A fitted model's guesses for known or invented materials (not calculations).

ordered ScAu₂Ge₀.₅Si₀.₅ [Amm2, No. 38] was studied in ML-r²SCAN, where its real part of the dielectric function at 633 nm equals 6.

ZnAuNb₂ [P4/mmm, No. 123] was studied in ML-r²SCAN, where its real part of the dielectric function at 633 nm equals -2.

Au3Sn4 [C2/m] was studied in ML-r²SCAN, where its real part of the dielectric function at 633 nm equals -21.

Within ML-r²SCAN, CaGa₅SiPtW₂ [Pmm2, No. 25] is found to have a real part of the dielectric function at 633 nm of 8.

Ru₄Rh₅ [I4/mmm, No. 139] was studied in ML-r²SCAN, where its real part of the dielectric function at 633 nm equals -34.

Within ML-r²SCAN+rVV10, GePTe₂ [P4mm, No. 99] is found to have a real part of the dielectric function at 633 nm of -14.

Within ML-r²SCAN, Hg₃Mg₆Y₃Sr [Immm, No. 71] is found to have a real part of the dielectric function at 633 nm of -6.

Pd₂In₆Ti₂Ba [P6/mmm, No. 191] was studied in ML-r²SCAN, where its real part of the dielectric function at 633 nm equals 0.

BaZn₂TiHf [Amm2, No. 38] was studied in ML-r²SCAN, where its real part of the dielectric function at 633 nm equals -1.

V₃Ti₁₆Sb₉ [P1̄, No. 2] was studied in ML-r²SCAN, where its real part of the dielectric function at 633 nm equals 1.

V₅Sc [Cmmm, No. 65] was studied in ML-r²SCAN, where its real part of the dielectric function at 633 nm equals 4.

CuIrNb₂ [P4/mmm, No. 123] was studied in ML-r²SCAN, where its real part of the dielectric function at 633 nm equals -7.

AgY₄Si₂S [P6̄m2, No. 187] was studied in ML-r²SCAN, where its real part of the dielectric function at 633 nm equals 4.

PdZrAs₂ [P4/nmm, No. 129] was studied in ML-r²SCAN, where its real part of the dielectric function at 633 nm equals -4.

ordered HgGeSb₁.₅P₀.₅ [C2, No. 5] was studied in ML-r²SCAN+rVV10, where its real part of the dielectric function at 633 nm equals 13.

Al14Ni3Ag4Au [P3m1] was studied in ML-r²SCAN, where its real part of the dielectric function at 633 nm equals 2.

AuTc₂Hf₃ [P4/mmm, No. 123] was studied in ML-r²SCAN, where its real part of the dielectric function at 633 nm equals 4.

Within ML-r²SCAN, Rh₂NiMo [P4/mmm, No. 123] is found to have a real part of the dielectric function at 633 nm of -7.

Within ML-r²SCAN, Pd₂Ga₂Si₃ [C2/m, No. 12] is found to have a real part of the dielectric function at 633 nm of -1.

YNi₃Ca₃ [Cmcm, No. 63] was studied in ML-r²SCAN, where its real part of the dielectric function at 633 nm equals -4.

Within ML-r²SCAN, Co₂TaSr₃O₉ [C2/m, No. 12] is found to have a real part of the dielectric function at 633 nm of 4.

Ti₄Cu₄Sr [C2/m, No. 12] was studied in ML-r²SCAN, where its real part of the dielectric function at 633 nm equals -1.

Si₂Sn₂GeC [R3m, No. 160] was studied in ML-r²SCAN, where its real part of the dielectric function at 633 nm equals 13.

Within ML-r²SCAN, ZnNi₅Sc₁₂ [Immm, No. 71] is found to have a real part of the dielectric function at 633 nm of -3.

Within ML-r²SCAN+rVV10, SnHf₂Sb₃ [P2₁/m, No. 11] is found to have a real part of the dielectric function at 633 nm of 12.

Within ML-r²SCAN, Ti₃GaZr₄ [I4/mmm, No. 139] is found to have a real part of the dielectric function at 633 nm of -3.

Within ML-r²SCAN, VNbFe2 [P4/mmm] is found to have a real part of the dielectric function at 633 nm of 1.

Bi₂Hg₅Dy₂S [Imm2, No. 44] was studied in ML-r²SCAN+rVV10, where its real part of the dielectric function at 633 nm equals 3.

Within ML-r²SCAN, RuNi₆Zn₂Ba₃ [Pmma, No. 51] is found to have a real part of the dielectric function at 633 nm of -2.

Al₆Pd₃Ba₂ [P6̄2m, No. 189] was studied in ML-r²SCAN, where its real part of the dielectric function at 633 nm equals -9.

Within ML-r²SCAN, ZnTiY [P6̄2m, No. 189] is found to have a real part of the dielectric function at 633 nm of -2.

Within ML-r²SCAN, Hf2Cr3S9 [R-3] is found to have a real part of the dielectric function at 633 nm of 9.